ML-r2SCAN predicts that CaErReN4 (space group #12) has a cohesive energy per atom with spin-orbit coupling (SOC) of 5.8 eV/atom.
ML-r2SCAN+rVV10 predicts that SnNbO3 (space group #13) has a cohesive energy per atom with spin-orbit coupling (SOC) of 6.0 eV/atom.
ML-r2SCAN predicts that WMoFe (space group #107) has a cohesive energy per atom with spin-orbit coupling (SOC) of 5.8 eV/atom.
ML-r2SCAN gives Y3Au5Sc6 (space group #59) a cohesive energy per atom with spin-orbit coupling (SOC) of 4.7 eV/atom.
ML-r2SCAN predicts that Ru2RhPt (space group P4mm) has a cohesive energy per atom with spin-orbit coupling (SOC) of 5.6 eV/atom.
ML-r2SCAN gives Zr32V7In21Ir3Ru (space group #38) a cohesive energy per atom with spin-orbit coupling (SOC) of 4.9 eV/atom.
ML-r2SCAN gives ScZrGa6 (space group #25) a cohesive energy per atom with spin-orbit coupling (SOC) of 3.8 eV/atom.
ML-r2SCAN predicts that Ir7Pd (space group #225) has a cohesive energy per atom with spin-orbit coupling (SOC) of 6.1 eV/atom.
ML-r2SCAN predicts that ZnPAsO6 (space group #163) has a cohesive energy per atom with spin-orbit coupling (SOC) of 4.6 eV/atom.
ML-r2SCAN predicts that La5Al5CoRh21 (space group #10) has a cohesive energy per atom with spin-orbit coupling (SOC) of 5.4 eV/atom.
ML-r2SCAN gives Ti5TaSn2 (space group #139) a cohesive energy per atom with spin-orbit coupling (SOC) of 4.9 eV/atom.
ML-r2SCAN gives NbVCu6 (space group #123) a cohesive energy per atom with spin-orbit coupling (SOC) of 4.2 eV/atom.
ML-r2SCAN gives Fe2Ni4SbSe2 (space group #99) a cohesive energy per atom with spin-orbit coupling (SOC) of 4.0 eV/atom.
ML-r2SCAN gives Ba5SrCa6V4Ag3 (space group Cmmm) a cohesive energy per atom with spin-orbit coupling (SOC) of 2.7 eV/atom.
ML-r2SCAN gives Co3CuSiPd4Rh2 (space group #47) a cohesive energy per atom with spin-orbit coupling (SOC) of 4.6 eV/atom.
ML-r2SCAN gives Fe5Mn6Nb (space group #65) a cohesive energy per atom with spin-orbit coupling (SOC) of 4.0 eV/atom.
ML-r2SCAN+rVV10 predicts that YbBa2Bi (space group #11) has a cohesive energy per atom with spin-orbit coupling (SOC) of 2.9 eV/atom.
ML-r2SCAN gives Rh4SrPt (space group #47) a cohesive energy per atom with spin-orbit coupling (SOC) of 4.9 eV/atom.
ML-r2SCAN gives InZrIr6 (space group P4/mmm) a cohesive energy per atom with spin-orbit coupling (SOC) of 6.2 eV/atom.
ML-r2SCAN+rVV10 gives Rb6O2Te (space group P31m) a cohesive energy per atom with spin-orbit coupling (SOC) of 2.6 eV/atom.
ML-r2SCAN+rVV10 gives Sm2InTe (space group #166) a cohesive energy per atom with spin-orbit coupling (SOC) of 4.4 eV/atom.
ML-r2SCAN predicts that SrTiRhP2 (space group I-4m2) has a cohesive energy per atom with spin-orbit coupling (SOC) of 4.9 eV/atom.
ML-r2SCAN gives InNb3O8 (space group Cmcm) a cohesive energy per atom with spin-orbit coupling (SOC) of 6.3 eV/atom.
ML-r2SCAN gives Sc2MgZn16 (space group #160) a cohesive energy per atom with spin-orbit coupling (SOC) of 2.0 eV/atom.
ML-r2SCAN gives KY3Au2C4 (space group Im-3m) a cohesive energy per atom with spin-orbit coupling (SOC) of 5.4 eV/atom.
ML-r2SCAN predicts that Ag2Pt2Au (space group Immm) has a cohesive energy per atom with spin-orbit coupling (SOC) of 3.9 eV/atom.
ML-r2SCAN predicts that Hf7CrB30Mo21 (space group R3m) has a cohesive energy per atom with spin-orbit coupling (SOC) of 6.6 eV/atom.
ML-r2SCAN gives MgPt5Ag2 (space group #59) a cohesive energy per atom with spin-orbit coupling (SOC) of 4.4 eV/atom.
ML-r2SCAN predicts that Ba3Pt2Sn4 (space group #12) has a cohesive energy per atom with spin-orbit coupling (SOC) of 4.0 eV/atom.
ML-r2SCAN gives Zr7V3In3Cu4 (space group #6) a cohesive energy per atom with spin-orbit coupling (SOC) of 4.6 eV/atom.
ML-r2SCAN+rVV10 gives Cu2CaGeSe4 (space group I-42m) a cohesive energy per atom with spin-orbit coupling (SOC) of 3.8 eV/atom.
ML-r2SCAN+rVV10 predicts that NbCl4F (space group I-4) has a cohesive energy per atom with spin-orbit coupling (SOC) of 4.0 eV/atom.